crystal & functional & remark & estimated Tauc gap [eV] \\
\hline
Ge$_{50}$Sb$_{28}$S$_{22}$ glass & ML-r2SCAN with HSE06's shift & a learned potential made the glass; this method failed a lab check & 0.31 \\
40SiO$_2$-38SrO-22CaO glass (mol%) & ML-r2SCAN with HSE06's shift & a learned potential made the glass; this method failed a lab check & 5.70 \\
Si$_{0.56}$Al$_{0.22}$Zr$_{0.22}$O$_{0.582}$N$_{0.872}$ glass & ML-r2SCAN with HSE06's shift & a learned potential made the glass; this method failed a lab check & 3.66 \\
Sb$_{15}$Te$_{63}$Se$_{22}$ glass & ML-r2SCAN with HSE06's shift & a learned potential made the glass; this method failed a lab check & 0.60 \\
82ZnO-18TeO$_2$ glass (mol%) & ML-r2SCAN with HSE06's shift & a learned potential made the glass; this method failed a lab check & 2.79 \\
72.2SiO$_2$-18.3B$_2$O$_3$-9.5SrO glass (mol%) & ML-r2SCAN with HSE06's shift & a learned potential made the glass; this method failed a lab check & 7.32 \\
amorphous Hf69Ti31 oxide & ML-r2SCAN with HSE06's shift & a learned potential made the glass; this method failed a lab check & 4.28 \\
63.9ZrO$_2$-33SiO$_2$-3.1Ta$_2$O$_5$ glass (mol%) & ML-r2SCAN with HSE06's shift & a learned potential made the glass; this method failed a lab check & 5.27 \\
46.5Al$_2$O$_3$-15.8B$_2$O$_3$-13.2Ta$_2$O$_5$-24.6WO$_3$ glass (mol%) & ML-r2SCAN with HSE06's shift & a learned potential made the glass; this method failed a lab check & 4.45 \\
31.8Al$_2$O$_3$-23.3Ta$_2$O$_5$-45ZnO glass (mol%) & ML-r2SCAN with HSE06's shift & a learned potential made the glass; this method failed a lab check & 4.88 \\
43ZnO-27SiO$_2$-24GeO$_2$-6SnO$_2$ glass (mol%) & ML-r2SCAN with HSE06's shift & a learned potential made the glass; this method failed a lab check & 3.74 \\
51.2ZrO$_2$-32.6HfO$_2$-16.3Al$_2$O$_3$ glass (mol%) & ML-r2SCAN with HSE06's shift & a learned potential made the glass; this method failed a lab check & 5.31 \\
Zr$_{0.61}$La$_{0.39}$O$_{1.268}$N$_{0.358}$ glass & ML-r2SCAN with HSE06's shift & a learned potential made the glass; this method failed a lab check & 3.55 \\
Si$_{0.9}$Zr$_{0.1}$O$_{0.545}$N$_{0.97}$ glass & ML-r2SCAN with HSE06's shift & a learned potential made the glass; this method failed a lab check & 3.73 \\
82.4HfO$_2$-11.2Al$_2$O$_3$-6.5Ta$_2$O$_5$ glass (mol%) & ML-r2SCAN with HSE06's shift & a learned potential made the glass; this method failed a lab check & 5.14 \\
75SiO$_2$-13.1K$_2$O-6.9Na$_2$O-5Li$_2$O glass (mol%) & ML-r2SCAN with HSE06's shift & a learned potential made the glass; this method failed a lab check & 5.87 \\
Zr$_{11}$Ag$_8$Sc$_{75}$Se$_6$ glass & ML-r2SCAN with HSE06's shift & a learned potential made the glass; this method failed a lab check & 2.55 \\
As$_{13}$Te$_{67}$Se$_{20}$ glass & ML-r2SCAN with HSE06's shift & a learned potential made the glass; this method failed a lab check & 0.62 \\
amorphous P8S92 & ML-r2SCAN with HSE06's shift & a learned potential made the glass; this method failed a lab check & 2.60 \\
Ga$_{45}$Ge$_{35}$Te$_{20}$ glass & ML-r2SCAN with HSE06's shift & a learned potential made the glass; this method failed a lab check & 0.63 \\
Ge$_{21}$S$_{44}$Se$_{35}$ glass & ML-r2SCAN with HSE06's shift & a learned potential made the glass; this method failed a lab check & 2.06 \\
Ga$_{38}$As$_{13}$Sb$_6$Se$_{43}$ glass & ML-r2SCAN with HSE06's shift & a learned potential made the glass; this method failed a lab check & 1.25 \\
S$_{12}$W$_7$Se$_{81}$ glass & ML-r2SCAN with HSE06's shift & a learned potential made the glass; this method failed a lab check & 1.45 \\
amorphous Si75Mo25 oxide & ML-r2SCAN with HSE06's shift & a learned potential made the glass; this method failed a lab check & 4.50 \\
amorphous Si58Al22Zr20 oxynitride with 25% N & ML-r2SCAN with HSE06's shift & a learned potential made the glass; this method failed a lab check & 4.23 \\
amorphous Si89Nb11 oxide & ML-r2SCAN with HSE06's shift & a learned potential made the glass; this method failed a lab check & 5.26 \\
Sb$_{66}$S$_{23}$Te$_{11}$ glass & ML-r2SCAN with HSE06's shift & a learned potential made the glass; this method failed a lab check & 0.40 \\
amorphous Ge25Sb44Se31 & ML-r2SCAN with HSE06's shift & a learned potential made the glass; this method failed a lab check & 0.38 \\
37.4B$_2$O$_3$-47.3SiO$_2$-15.3Y$_2$O$_3$ glass (mol%) & ML-r2SCAN with HSE06's shift & a learned potential made the glass; this method failed a lab check & 6.80 \\
amorphous Fe86Al14 oxide & ML-r2SCAN with HSE06's shift & a learned potential made the glass; this method failed a lab check & 3.84 \\
Ti$_{20}$S$_{36}$Te$_{44}$ glass & ML-r2SCAN with HSE06's shift & a learned potential made the glass; this method failed a lab check & 0.94 \\
73.4SiO$_2$-26.6Y$_2$O$_3$ glass (mol%) & ML-r2SCAN with HSE06's shift & a learned potential made the glass; this method failed a lab check & 6.41 \\